Provenance: each value below was estimated by a machine-learned model emulating the named method, and none was calculated or measured. Some random noise has been added.

With ML-predicted HSE06, the defect-pair binding energy (all species neutral, positive for attraction) for a defect pair in Ge (Fd-3m) with the Zn-on-Ge substitution next to substitutional Sn is 0.3 eV.
When one N atom in place of a host Si atom and one H atom in an interstitial position in adjacent positions in the SiGe lattice is treated with ML-predicted HSE06, the defect binding energy (pair and separate parts all uncharged, positive means bound) is about 1.9 eV.
When interstitial Fe held at a vacancy whose nearest neighbours include two P in silicon is treated with ML-predicted HSE06, the interstitial detachment energy (cost of moving the added interstitial far from the cluster, all species neutral) is 3.8 eV.
The value we adopt for the ML-predicted HSE06 interstitial detachment energy (cost of moving the added interstitial far from the cluster, all species neutral) of the defect in Ge made by adding a single Na interstitial to the vacancy-centred Be4V cluster is 2.2 eV.
For the binding energy for substitutional W on the Ge site next to Mn on the Ge sublattice in SiGe (F-43m) (remark: all defects neutral), the ML-predicted HSE06 value is about 0.9 eV.
[ML-predicted HSE06] The defect-defect binding energy for the first-neighbour pair formed by the N_i defect and Zr at an interstitial site in Ge (Fd-3m) (remark: all defects neutral) is 2.3 eV.
Estimated binding energy (separated minus paired, all defects neutral) for one F atom in an interstitial position and a single Ag interstitial in adjacent positions in the silicon lattice (ML-predicted HSE06): 1.11 eV.
Turning to the Cr_i defect added to a cluster of two Al substituted next to a vacancy in germanium (remark: all defects neutral), the ML-predicted HSE06 interstitial-to-cluster binding energy amounts to 2.6 eV.
The table lists the ML-predicted HSE06 complex binding energy (sum of the two neutral formation energies minus that of the neutral pair) for Hf at an interstitial site directly beside the Co_i defect in silicon as about 1.3 eV.
